These calculated values have been blurred a little, so none is exact.

Applied to Be replacing Ge or Si at the interface between Ge and the Si(111) substrate (incorporated dose: 1.95x10^14 at/cm2), approximate HSE06 hybrid DFT gives the energy change on moving the impurity from the main interface site to a substitutional site in the germanium interior as -0.2 eV.
Question: For boron sitting on aluminum or gallium sites where the AlN layer meets the underlying GaN(0001) (incorporated dose: 2.85x10^14 at/cm2), what is the energy on the Ga site in the fifth atomic layer of GaN relative to the main interface site in approximate r2SCAN meta-GGA? Answer: -0.01 eV.
What does approximate r2SCAN meta-GGA give for the total energy with the impurity replacing Ge in the first atomic layer of Ge minus that with it at the main interface site of substitutional Sn on Ge or Si sites at the Si0.5Ge0.5/Ge(001) interface (incorporated dose: 1.55x10^14 at/cm2) (remark: the alloy is an ordered stand-in)? 0.04 eV.
The total energy with the impurity replacing Si in the first atomic layer of Si minus that with it at the main interface site that approximate r2SCAN meta-GGA assigns to N replacing Ge or Si at the interface between Ge and the Si(001) substrate (incorporated dose: 1.69x10^14 at/cm2) (remark: another sort of site lies lower) is about 0.3 eV.
Based on approximate r2SCAN meta-GGA, the energy change on moving the impurity from the main interface site to a substitutional site in the silicon interior for S in place of Ge or Si at the interface of Si0.5Ge0.5 on Si(110) (1.19×10¹⁴ per cm²) (remark: the alloy is an ordered stand-in) is estimated at 0.1 eV.
Checked the approximate r2SCAN meta-GGA site energy when replacing a host atom in the second germanium atomic layer, with the main interface site taken as zero for bismuth occupying the germanium site at the interface of GaAs grown on (110)-oriented germanium (incorporated dose: 1.46x10^14 at/cm2) and got about 0.02 eV.
The relative energy (Si-site substitution in the 6th Si0.25Ge0.75 atomic layer vs. main interfacial site) obtained with approximate r2SCAN meta-GGA for substitutional Tl on Ge or Si sites at the Ge/Si0.25Ge0.75(001) interface (incorporated dose: 1.59x10^14 at/cm2) (remark: the alloy is an ordered stand-in) is 0.11 eV.
Method: approximate HSE06 hybrid DFT; property: energy on the N site in the fourth atomic layer of GaN relative to the main interface site; structure: the Al0.25Ga0.75N/GaN(0001) heterojunction with an interfacial C_N defect (incorporated dose: 2.85x10^14 at/cm2); value: 0.05 eV.
Within the approximate r2SCAN meta-GGA approximation, the energy on the As site in the first atomic layer of GaAs relative to the main interface site for the AlAs/GaAs(001) heterojunction with an interfacial N_As defect (incorporated dose: 1.56x10^14 at/cm2) takes the value about 0.54 eV.
Approximate HSE06 hybrid DFT | substitutional Sn on Ge or Si sites at the Si0.5Ge0.5/Ge(001) interface (incorporated dose: 1.55x10^14 at/cm2) (remark: the alloy is an ordered stand-in) | energy at the Si site in bulk Si0.5Ge0.5 relative to the main interface site | -0.02 eV
Density functional theory with approximate HSE06 hybrid DFT puts the energy difference ΔE (As site in the 2nd GaAs atomic plane minus main interfacial site) for P in place of As at the interface of Al0.25Ga0.75As on GaAs(001) (1.56×10¹⁴ per cm²) at about -0.02 eV.
Turning to Mg in place of Ge or Si at the interface of Si0.75Ge0.25 on Si(110) (1.19×10¹⁴ per cm²) (remark: another sort of site lies lower; the alloy is an ordered stand-in), the approximate r2SCAN meta-GGA energy difference ΔE (Ge site in the 2nd Si0.75Ge0.25 atomic plane minus main interfacial site) amounts to about 0.02 eV.
For As substituting for Ge or Si at the Si/Si0.75Ge0.25(001) interface (incorporated dose: 1.66x10^14 at/cm2) (remark: the alloy is an ordered stand-in), the energy at the Ge site in bulk Si0.75Ge0.25 relative to the main interface site at the approximate HSE06 hybrid DFT level of theory is -0.01 eV.
For germanium sitting on aluminum or gallium sites where the Al0.25Ga0.75As layer meets the underlying GaAs(001) (incorporated dose: 1.56x10^14 at/cm2), the energy difference ΔE (Al site in the 2nd Al0.25Ga0.75As atomic plane minus main interfacial site) expected from approximate r2SCAN meta-GGA is about 0.04 eV.
